# Learned estimates of DFT results for known or invented materials (not first-principles results)

Within ML-r²SCAN, against HSE06's band edges, an interstitial Rh atom (Rh(i)) in WO2 (Pca2_1) is found to have a defect's deepest level, from the nearer band edge of 0.53 eV. AgAu2Pd5 (I4/mmm) was studied in ML-r²SCAN, where its reflectance (650 nm) equals 65.5 %. Within ML-r²SCAN, Hf3Mg2B9Os6 (C222) is found to have a reflectance (633 nm) of 48.1 %. Within ML-r²SCAN, BaPt2Ge (R-3m) is found to have a Poisson ratio of 0.351. Within ML-r²SCAN, TiRuB (Pmma) is found to have a permittivity at 633 nm (ε2) of 29.3. Within ML-r²SCAN, InW8 (I4/mmm) is found to have a net moment of 0.000 μB per atom. CuFe9ScLa8P3 (I-4m2) was studied in ML-r²SCAN, where its interband ε2 (1.25 eV) equals 30.4. LiGaSnSe4 (I-4) was studied in ML-r²SCAN, where its r2SCAN gap without the coupling equals 2.03 eV. Within ML-r²SCAN, Pt4Pd4V (I4/mmm) is found to have an absorption of a small sphere in water (400 to 700 nm) of 9.3 μm²/μm³. Within ML-r²SCAN, Sr2AgIr4Sc (P4/mmm) is found to have an absorption of a small sphere in water (700 to 1350 nm) of 5.20 μm²/μm³. Zn4NbNi (P4_332) was studied in ML-r²SCAN, where its elastic constant (C12) equals 98 GPa. Within ML-r²SCAN, Ir3Cr2 (I4/mmm) is found to have a density of 16.7 g/cm³. Within ML-r²SCAN, BiTa2B (P6_3/mmc) is found to have a permittivity at 633 nm (ε1) of 2.0. Within ML-r²SCAN+rVV10 with HSE06 band edges, N substituting for S (N(S)) in Sc2BiYS6 (R3) (at the allowed chemical potentials that minimize its formation energy) (remark: further charges may be stable) is found to have a formation energy with Fermi level at valence band top (charge +1) of 2.92 eV. Within ML-r²SCAN+rVV10 shifted to the HSE06 gap, Bi4Ti2Ca3 (C2) is found to have a refractive index at long wavelengths of 4.06. InPt2Fe (R-3m) was studied in ML-r²SCAN, where its interband ε2 (1.5 eV) equals 19.5.